These calculated values have been blurred a little, so none is exact

| Crystal | Space group | System | Theory | Remark | Result |
|---|---|---|---|---|---|
| monoclinic ZrO2 | P21/c | Al_Zr-N_O pair | approximate DFT-HSE06 | the host may rearrange around Al_Zr–N_O(0) | binding energy (positive if they attract) (between neutral defects) 2.58 eV |
| α-quartz GeO2 | P3121 | Hf_Ge-Y_Ge pair | approximate DFT-HSE06 | Hf_Ge–Y_Ge(0) is lower with its parts further apart; Hf_Ge–Y_Ge(-1) is lower with its parts further apart | transition level above valence band (0/-1) 1.91 eV |
| SnO2 | P42/mnm | Mn migration by the interstitial mechanism, rutile, charge +2, unpaired electrons: 5 | approximate DFT-HSE06 | - | migration barrier (along [0 0 1]) 0 eV |
| α-quartz SiO2 | P3221 | Sn on Si's site next to interstitial F | approximate DFT-HSE06 | Sn_Si–F_i can rearrange into a lower defect; F_i can rearrange into a lower defect | binding energy (positive if they attract) (Fermi level at the conduction band's bottom) -0.57 eV |
| cubic Y2O3 | Ia-3 | Al_Y-Si_Y pair | approximate DFT-HSE06 | - | transition level above valence band (+2/+1) 1.02 eV |
| 4H-SiC | P63mc | Cr_i diffusion, neutral charge state | approximate DFT-HSE06 | At the highest saddle the closed shell isn't the lowest electronic state; If the spin changes on the way, to 2 unpaired electrons, the barrier in r2SCAN in the smaller cell could be as low as 3.01 eV; If the spin changes on the way, to 4 unpaired electrons, the barrier in r2SCAN could be as low as 2.60 eV; If the spin changes on the way, to 4 unpaired electrons, the barrier in HSE06 could be as low as 2.50 eV | migration barrier (within the (0 0 1) plane) 4.08 eV |
| monoclinic HfO2 | - | C_O-C_O pair | approximate DFT-HSE06 | a level of C_O–C_O may be missing | binding energy (positive if they attract) (C_O(+1) + C_O(+1) → C_O–C_O(+2)) 6.34 eV |
| AlN | - | C_N-V_Al pair | approximate DFT-HSE06 | C_N–v_Al(+5) can rearrange into a lower defect; C_N–v_Al(+5) may not be converged; C_N–v_Al(+4) can rearrange into a lower defect; C_N–v_Al(+4) may not be converged; C_N–v_Al can rearrange into a lower defect | transition level above valence band (+5/+4) 0.62 eV |
| bixbyite In2O3 | - | N_O-F_i pair | approximate DFT-HSE06 | N_O–F_i(0) can rearrange into a lower defect; the host may rearrange around N_O–F_i(0); N_O–F_i can rearrange into a lower defect; F_i can rearrange into a lower defect | binding energy (positive if they attract) (N_O(+1) + F_i(-1) → N_O–F_i(0)) 0.75 eV |
| β-Si3N4 | P63/m | O on N's site next to Si on N's site | approximate DFT-HSE06 | - | binding energy (positive if they attract) (Fermi level at mid-gap) -0.27 eV |
| rhombohedral LaAlO3 | R-3c | Be_i diffusion, 2+ charge state | approximate DFT-r2SCAN | - | migration barrier (in all three dimensions) 1.15 eV |
| sinoite (Si2N2O) | - | F_O-N_O pair | approximate DFT-HSE06 | - | binding energy (positive if they attract) (F_O(+1) + N_O(-1) → F_O–N_O(0)) 0.52 eV |
| θ-Al2O3 | - | N_O-V_Al pair | approximate DFT-HSE06 | N_O–v_Al can rearrange into a lower defect | transition level below conduction band (0/-2) 3.98 eV |
| wurtzite BeO | P63mc | O vacancy | approximate DFT-HSE06 | - | transition level above valence band (+1/0) 3.96 eV |
| zircon-type HfSiO4 | I41/amd | Ga_i diffusion, 1+ charge state | approximate DFT-HSE06 | - | migration barrier (along [0 0 1]) 0.04 eV |
| Ir | - | vacancy-mediated Sn diffusion on the Ir sublattice | approximate DFT-r2SCAN | - | migration barrier (in all three dimensions) 2.8 eV |